Properties predicted by machine learning for known or invented materials.

## B10H5BrCl2As2 (P1)
ML-r2SCAN+rVV10 shifted to the HSE06 gap results
efficiency of an ideal solar cell 0.5 μm thick by direct absorption: 0.2 %

## Ca2CeThN4 (P2/m)
ML-r²SCAN results
total infrared intensity: 14157 km/mol

## Au3PS3 (R3c)
ML-r2SCAN shifted to the HSE06 gap results
birefringence at 589 nm: 0.079

## MnRh2S4 (Fd-3m)
ML-r2SCAN and HSE06 results
highest polar longitudinal frequency: 370 cm-1